Machine-learning estimates for known or invented materials (not calculations):

Q: What does ML-HSE give for MnC3O3Cl in I-43m?
A: The predicted minimum direct energy gap is 5.17 eV.

Q: What does ML-r²SCAN give for CsAlH4 in P4/nbm?
A: The predicted minimum direct energy gap is 4.58 eV.

Q: What does ML-r²SCAN+rVV10 give for LiPTe₂ in C2/m, monoclinic?
A: The predicted minimum direct energy gap is 0.66 eV.

Q: What does ML-r²SCAN give for Rb₂ZnPu₃O₁₂ in C2, monoclinic?
A: The predicted minimum direct energy gap is 0.93 eV.

Task: estimate the ML-r²SCAN result for YTi₂O₄N in Cmcm, orthorhombic.
Answer: predicted minimum direct energy gap 2.26 eV

Q: What does ML-HSE give for Rb₂NbSBr₅ in I4mm, tetragonal?
A: The predicted minimum direct energy gap is 2.46 eV.

Task: estimate the ML-r²SCAN+rVV10 result for Mg₄Sc₅In₃S₁₆ in I222, orthorhombic.
Answer: predicted minimum direct energy gap 1.88 eV

Task: estimate the ML-HSE result for C₂H₉Cl₂N₅ in P2₁/c, monoclinic.
Answer: predicted minimum direct energy gap 5.39 eV

Q: What does ML-r²SCAN+D4 give for Cd₃S₄ in P4̄2₁m, tetragonal?
A: The predicted minimum direct energy gap is 1.50 eV.

Q: What does ML-r²SCAN give for Gd6MoO12 in R-3?
A: The predicted minimum direct energy gap is 2.40 eV.

Q: What does ML-HSE give for K₈MgTe₆Pd₃O₂₇ in P1, triclinic?
A: The predicted minimum direct energy gap is 2.99 eV.

Task: estimate the ML-r²SCAN+D4 result for (P₄S₆)(S₈)₃ in P1, triclinic.
Answer: predicted minimum direct energy gap 2.57 eV

Task: estimate the ML-HSE result for TiGeO₄ in I4₁/a, tetragonal.
Answer: predicted minimum direct energy gap 4.47 eV

Task: estimate the ML-r²SCAN+rVV10 result for MgBe₃S₄ in C2, monoclinic.
Answer: predicted minimum direct energy gap 3.65 eV

Task: estimate the ML-r²SCAN+rVV10 result for MgIn4P4S in P3m1.
Answer: predicted minimum direct energy gap 1.24 eV

Task: estimate the ML-HSE result for SrAsF₅ in C2/c, monoclinic.
Answer: predicted minimum direct energy gap 6.89 eV

Q: What does ML-r²SCAN+U give for RbKCaV₂O₇ in P4₂/mnm, tetragonal?
A: The predicted minimum direct energy gap is 3.74 eV.

Task: estimate the ML-HSE result for RbBa₂GaO₄ in Pnma, orthorhombic.
Answer: predicted minimum direct energy gap 5.09 eV

Task: estimate the ML-HSE result for RbHCl2 in I4/mcm.
Answer: predicted minimum direct energy gap 6.98 eV

Task: estimate the ML-r²SCAN result for Lu₂Zr₂O₇ in Fd3̄m, cubic.
Answer: predicted minimum direct energy gap 3.51 eV

Task: estimate the ML-r²SCAN+rVV10 result for Ba9Te16Pb3W2 in Cmcm.
Answer: predicted minimum direct energy gap 1.03 eV

Q: What does ML-r²SCAN+rVV10 give for MnHgTe in P4̄, tetragonal?
A: The predicted minimum direct energy gap is 0.83 eV.

Q: What does ML-HSE give for Ag2S2N3H2Cl2 in Imma?
A: The predicted minimum direct energy gap is 2.22 eV.

Task: estimate the ML-HSE result for BaThV₂O₈ in I4̄m2, tetragonal.
Answer: predicted minimum direct energy gap 4.69 eV